# Output of a DFT surrogate for known or invented materials

ML-r2SCAN shifted to the HSE06 gap gives Sr2B2O5 (P-1) an energy at which direct absorption first reaches 1 per micrometre of 6.7 eV.